These calculated values have been blurred a little, so none is exact

Calculations on a complex of the H interstitial and the H interstitial in sapphire (aluminum(III) oxide) with approximate HSE yield a binding energy ((Hᵢ-Hᵢ)•• from Hᵢ• + Hᵢ•, positive means attraction) of 0.4 eV.
With approximate HSE, we obtain for a complex of a Se vacancy and N incorporated on the Se sublattice in zinc monoselenide (ZnSe) a binding energy ((N_Se-V_Se)• from N_Se′ + V_Se••, positive means attraction) of 0.61 eV.